Estimates, from a fitted model

# ML-estimated bandgap [electron volts]; ML-estimated thermal conductivity k [W/m·K]; ML-estimated Debye temperature [K]; ML-estimated volume per atom [Å³]
Bi0.1Sb1.9Se3 1.1 0.78 176 27.1
BaO13Se4 4.2 1.54 259 15.10
InS9SbSm4 (P41212, #92) 2.0 0.66 267 23.1
Nd4O4Te3 1.6 3.06 248 21.9
Ba2SmInS5 2.9 0.91 250 26.8
K4Mg4P19 1.9 2.60 313 24.0
LaLiSe2 2.6 1.71 242 25.0
Cu0.68Ag0.3In0.8Yb0.2Te2 0.8 0.93 171 29.8
Cs2I6InNa 2.2 0.363 111 43.8
C0.4Si0.6O2 (P42/mnm, #136) 8.2 6.8 468 13.65
As2KSbSe6 1.5 0.66 155 28.0
I6Li2Pt 1.2 0.98 131 31.8
Eu2ZnGe2S5.95Se0.05O 2.3 1.33 265 22.7
SrY2Cu0.2Ni0.8O5 2.2 2.46 434 12.88
AgKNiS3 1.0 1.18 211 21.8
Gd2Zr2S0.35O6.65 4.3 1.62 487 13.77